These calculated values have been blurred a little, so none is exact

baddeleyite-type hafnium dioxide, pair made of substitutional barium on the hafnium site and substitutional barium on the hafnium site by approximate DFT-HSE06 (remark: a lower state of Ba_Hf–Ba_Hf(+1) may be missing; the host may rearrange around Ba_Hf(+1); a lower state of Ba_Hf(+1) may be missing; the host may rearrange around Ba_Hf(0)) → pairing energy (> 0 is attractive) for Ba_Hf^0 + Ba_Hf^+1 -> (Ba_Hf–Ba_Hf)^+1 1.85 eV
bixbyite In2O3 (space group Ia-3), Mg on In's site next to Zr on In's site by approximate DFT-HSE06 → pairing energy (> 0 is attractive) for neutral pair from neutral constituents 2.1 eV
β-gallia (space group C2/m), pair made of substitutional silicon on the gallium site and substitutional silicon on the gallium site by approximate DFT-HSE06 → pairing energy (> 0 is attractive) for Si_Ga^+1 + Si_Ga^+1 -> (Si_Ga–Si_Ga)^+2 -0.16 eV
4H-carborundum, pair made of hydrogen in an interstitial position and substitutional scandium on the silicon site by approximate DFT-HSE06 → pairing energy (> 0 is attractive) for Sc_Si^-1 + H_i^-1 -> (Sc_Si–H_i)^-2 -0.13 eV
ordered Hf0.5Zr0.5O2 (space group Pc), pair made of substitutional scandium on the hafnium site and substitutional lanthanum on the hafnium site, long-range-ordered alloy by approximate DFT-HSE06 → pairing energy (> 0 is attractive) for EF at midgap 0.13 eV
α-quartz SiO2 (space group P3221), As on Si's site next to a vacancy of Si by approximate DFT-HSE06 → pairing energy (> 0 is attractive) for As_Si^+1 + V_Si^-1 -> (As_Si–V_Si)^0 2.67 eV
alpha-aluminium oxide (space group R-3c), pair made of substitutional calcium on the aluminum site and substitutional carbon on the aluminum site by approximate DFT-HSE06 → pairing energy (> 0 is attractive) for C_Al^0 + Ca_Al^-1 -> (C_Al–Ca_Al)^-1 0.33 eV
hexagonal germanium oxide, pair made of an oxygen-site vacancy and substitutional hafnium on the germanium site by approximate DFT-HSE06 → pairing energy (> 0 is attractive) for neutral pair from neutral constituents -0.85 eV
wurtzite gallium(III) nitride, pair made of substitutional indium on the gallium site and substitutional aluminum on the gallium site by approximate DFT-HSE06 → pairing energy (> 0 is attractive) for neutral pair from neutral constituents -0.13 eV
zinc blende gallium(III) arsenide (space group F-43m), pair made of substitutional silicon on the gallium site and substitutional oxygen on the arsenic site by approximate DFT-HSE06 (remark: O_As–Si_Ga(-2) has rearranged away from the named sites; the host may rearrange around O_As(-1)) → pairing energy (> 0 is attractive) for EF at the CBM 1.38 eV
monoclinic zirconium oxide (space group P21/c), pair made of substitutional calcium on the zirconium site and substitutional aluminum on the zirconium site by approximate DFT-HSE06 (remark: the host may rearrange around Al_Zr–Ca_Zr(0); the host may rearrange around Ca_Zr(0)) → pairing energy (> 0 is attractive) for neutral pair from neutral constituents 1.11 eV